# Estimates from a network trained on simulations for possibly hypothetical materials (not first-principles results)

When Pb2Cu(OH)4Cl2 (C2/c, #15) is calculated with ML-r2SCAN+U and HSE06, the clamped-ion dielectric permittivity ε(∞) is 3.67. We ran ML-r2SCAN+rVV10 on Ba3Al2P4 (C2/c) (remark: without LO-TO splitting) and found that its highest-frequency Γ mode without LO–TO splitting is 412 cm-1. When SiO2/HfO2 (amorphous, oxide dipole layer with Al/Sm = 50/50) is calculated with ML-r²SCAN (remark: a learned potential made the glass; this method failed a lab check; the HfO2 is largely crystalline), the ΔVT is -0.253 V. When a (001) slab of intermetallic Co6AgSn (P4/mmm, #123) is calculated with ML-r²SCAN, the work function is 4.29 eV. When PbH4Cl2O10·2H2O (C2/c, #15) is calculated with ML-HSE06, the predicted bandgap energy is 6.58 eV. We ran ML-r²SCAN on TcCo2Ru (P3m1) and found that its B0 is 254 GPa. When MgNiCu2 (Pmmn) is calculated with ML-r²SCAN, the predicted bandgap energy is 0.00 eV. We ran ML-r²SCAN on intermetallic Y3Cu4Ga2 (C2/m, #12) and found that its B0 is 86 GPa. We ran ML-r²SCAN on intermetallic ScFeCo4 (F-43m, #216) and found that its plasma frequency is 4.25 eV. When InS (C2/m) is calculated with ML-rev-vdW-DF2, the predicted bandgap energy is 1.14 eV. We ran ML-r²SCAN on intermetallic CaSc3Pt4 (P4/mmm, #123) and found that its B0 is 124 GPa. We ran ML-r2SCAN with hybrid band edges on Si covered by Si0.6Sc0.4O1.8 (remark: a learned potential made the glass; this method failed a lab check) and found that its electron injection barrier is 2.25 eV. We ran ML-HSE06 on Mo31PO48 (R3, #146) and found that its clamped-ion dielectric permittivity ε(∞) is 6.37. When KTa0.25Nb0.75O3/LaAl0.75In0.25O3 on LaAl0.75In0.25O3(001) is calculated with an ML model of a dielectric-dependent hybrid + spin-orbit coupling (remark: this method failed a lab check), the VBM of the first layer relative to the second layer is 0.03 eV. When the (110) surface of Ga2TeSe4 (I4/m) (from the bulk band edges) is calculated with ML-HSE06, the ionization energy is 5.74 eV. We ran ML-r²SCAN on NaInP2S6 (P-1) and found that its conduction-band effective mass is 0.57 m0. We ran ML-r2SCAN+rVV10 with HSE06 band edges on a P atom occupying a S lattice site (P_S) in hafnium trisulfide (Cmcm, #63) (growth conditions most conducive to defect formation) (remark: further charges may be stable) and found that its midgap formation energy is 2.03 eV. We ran ML-r2SCAN+rVV10 on a neutral P vacancy (V_P) in In4SbP3 (P-43m, #215) (phosphorus chemical potential at its upper limit) and found that its formation enthalpy is 2.51 eV. When orthorhombic GeSe(100) covered by cubic ScAl3(110) is calculated with ML-r2SCAN+rVV10 with HSE06 band edges (remark: this method failed a lab check), the electron barrier height is 0.46 eV. When a-Fe0.74B0.14Ta0.12 is calculated with ML-r²SCAN (remark: a learned potential made the glass), the dens. is 9.20 g cm⁻³. We ran ML-r2SCAN+rVV10 with HSE06 band edges on F-43m BeS(110) on Fm-3m Li2S(110) and found that its VBM of the film relative to the substrate is 0.17 eV. When KV2O5 (P4/n) is calculated with ML-r2SCAN+U+rVV10 (remark: without LO-TO splitting), the highest-frequency Γ mode without LO–TO splitting is 1024 cm-1. When I4/mmm Ca4Bi2O(001) on R-3m CdCN2(11-20) is calculated with ML-r2SCAN+rVV10 with HSE06 band edges, the VBM of the film relative to the substrate is 2.54 eV. We ran ML-r2SCAN+rVV10 on melt-quenched amorphous Sn0.81In0.1Mg0.09O1.86 (remark: a learned potential made the glass) and found that its dens. is 6.41 g cm⁻³. When amorphous B59Si22Ta19 oxide is calculated with ML-r2SCAN with HSE06's shift (remark: a learned potential made the glass; this method failed a lab check), the predicted Tauc gap energy ET is 5.43 eV. We ran ML-r2SCAN with HSE06 band edges on a Co atom occupying a Mg lattice site (Co_Mg) in magnesium zinc oxide (Mg3ZnO4) (Pmmm, #47) (remark: further charges may be stable) and found that its (+/0) level relative to the valence band maximum is 1.81 eV. We ran ML-r2SCAN with HSE06's shift on melt-quenched amorphous Y0.68Ba0.32O1.34 (remark: a learned potential made the glass; this method failed a lab check) and found that its predicted Tauc gap energy ET is 4.65 eV. We ran ML-r²SCAN on Na4NbGaSb2O9 (P21/c, #14) and found that its hole effective mass mp* is 1.91 m0. We ran ML-r²SCAN on melt-quenched amorphous Ta0.56La0.44O2.06 (remark: a learned potential made the glass) and found that its energy of formation (E_form) is -3.24 eV atom⁻¹. We ran ML-HSE06 on FeB26N27 (Cm, #8) and found that its predicted bandgap energy is 2.77 eV. We ran ML-r2SCAN+rVV10 with HSE06 band edges on trigonal SrZn2P2(0001) covered by C15 PrMg2(111) (remark: this method failed a lab check; 4f levels left out) and found that its electron barrier height is 0.60 eV. We ran ML-r²SCAN on gallium aluminum oxide (Ga9Al3O17) (R3m, #160) and found that its conduction-band effective mass is 0.41 m0.